According to ML-r2SCAN+rVV10 with HSE06 band edges, P21/m Ta2Se3(10-1) on P6222 CrSi2(10-10) (remark: this method failed a lab check) has an electron barrier height of 1.12 eV. According to ML-r2SCAN+rVV10 with HSE06 band edges, P-6m2 WN(10-12) on I4mm BaSrTi2O6(100) [perovskite (110)] (remark: this method failed a lab check) has an electron barrier height of 0.16 eV. At the ML-r2SCAN+rVV10 with HSE06 band edges level, the LaRh(010) (Cmcm)/CaS(100) (Fm$\bar{3}$m) contact (remark: this method failed a lab check) shows an electron barrier height of 0.48 eV. According to ML-r2SCAN+rVV10 with HSE06 band edges, Fm-3m Ag(110) on P-3m1 La2O2S(0001) (remark: this method failed a lab check) has an electron barrier height of 1.58 eV. At the ML-r2SCAN+rVV10 with HSE06 band edges level, the LaCu$_{2}$(10$\bar{1}$0) (P6/mmm)/BaTiO$_{3}$(010) (Amm2) contact (remark: this method failed a lab check) shows an electron barrier height of 0.12 eV. At the ML-r2SCAN+rVV10 with HSE06 band edges level, the ZrSi$_{2}$(001) (Cmcm)/ZnTiO$_{3}$(0001) (R$\bar{3}$) contact (remark: this method failed a lab check) shows an electron barrier height of 1.24 eV. At the ML-r2SCAN+rVV10 with HSE06 band edges level, the Ti(0001) (P6$_{3}$/mmc)/AlF$_{3}$(0001) (R$\bar{3}$c) contact (remark: this method failed a lab check) shows an electron barrier height of 2.96 eV. According to ML-r2SCAN+rVV10 with HSE06 band edges, the VN(100) (Fm$\bar{3}$m)/CuNbO$_{3}$(110) (C2/m) contact (remark: this method failed a lab check) has an electron barrier height of 0.37 eV.